# Machine-learning estimates for materials that may not exist (not first-principles results)

[ML-r²SCAN] C12H12N10O10S2Zn (#2): electronic permittivity by r2SCAN = 2.8